Surrogate-model predictions

hexagonal SrAg5(10-10) on a tetragonal WSi2(001) substrate by estimated r2SCAN+rVV10 -> work of separation W_sep 2.11 J m⁻²